# Properties predicted by machine learning (not simulated directly)

- amorphous Sn74Al17Ge9 oxide: ML-r2SCAN with HSE06's shift (remark: a learned potential made the glass; this method failed a lab check) refractive index n at λ = 633 nm 2.00
- melt-quenched amorphous (Ga2O3)0.282(SnO2)0.397(WO3)0.321: ML-r2SCAN with HSE06's shift (remark: a learned potential made the glass; this method failed a lab check) refractive index n at λ = 633 nm 1.95
- melt-quenched amorphous (ZrO2)0.726(Al2O3)0.217(B2O3)0.057: ML-r2SCAN with HSE06's shift (remark: a learned potential made the glass; this method failed a lab check) refractive index n at λ = 633 nm 2.00
- melt-quenched amorphous (SiO2)0.851(In2O3)0.086(Al2O3)0.063: ML-r2SCAN with HSE06's shift (remark: a learned potential made the glass; this method failed a lab check) refractive index n at λ = 633 nm 1.56